The following values are all machine-learning estimates of the named functional's results, rather than calculations or measurements. Some random noise has been added.

In ML-DFT (r2SCAN), the work of separation after relaxation associated with a layer of Sr (111) on a substrate of CuAl2-structured W2B (101) with hydrogen at a dose of 4.1e14 cm^-2 sandwiched between them (remark: not checked against measurements) is 1.9 J/m^2.
The short answer is that the ML-r2SCAN+rVV10 relaxed film-substrate work of separation for Ir (001) on ruthenium diboride-structured RuB2 (110) with 10.2 atoms of chlorine per square nanometre where the two meet (remark: this method has passed no lab check, and failed one on pairs that react) is 0.9 J/m^2.
Going by ML-r2SCAN+rVV10, the relaxed separation energy per unit area for W (110) on anti-CdI2-structured Nb2C (0001) with oxygen at a coverage of 0.58 ML between them (remark: this method has passed no lab check, and failed one on pairs that react) should be 2.1 J/m^2.
Note that the ML-r2SCAN+rVV10 interfacial work of separation (both surfaces relaxed, impurity retained by the one that binds it more strongly) for the interface between Ag (001) and rock salt-structured ZrN (001) containing an amount of sulfur equivalent to 1 ML (remark: this method has passed no lab check, and failed one on pairs that react) is about 1.00 J/m^2.
This section concerns the RuAl (110)-on-rock salt-structured VC (110) interface carrying boron at 5.5 atoms per nm² (remark: not checked against measurements), whose relaxed work of adhesion in ML-DFT (r2SCAN) is about 3.2 J/m^2.
Applied to Ta (110) on bixbyite-structured Sc2O3 (110) with oxygen at a coverage of 0.56 ML between them (remark: not checked against measurements), ML-DFT (r2SCAN) gives the work of separation as about 1.0 J/m^2.
As for Co (0001)/Sn-terminated orthorhombic perovskite-structured SrSnO3 (010) with 2/3 ML of zirconium between film and substrate (remark: not checked against measurements), the work of separation after relaxation with ML-DFT (r2SCAN) comes out at about 4.6 J/m^2.
